Estimates, from a fitted model

Table. ML-estimated band gap [electron-volts].
PbCd<sub>2</sub>Sb<sub>4</sub>S<sub>10</sub> = 1.56
Cs<sub>2</sub>CuCl<sub>0.73</sub>Br<sub>3.27</sub> = 1.79
ZnRb<sub>2</sub>Si<sub>3</sub>S<sub>8</sub> = 4.16
PrYb3Se6 = 1.25
LaSc<sub>3</sub>O<sub>6</sub> = 5.73
SnEuKS<sub>4</sub> = 1.51
Hg<sub>0.95</sub>Pb<sub>0.05</sub>BrCl = 3.40
Ag<sub>2</sub>HgI<sub>3.97</sub>F<sub>0.03</sub> = 2.39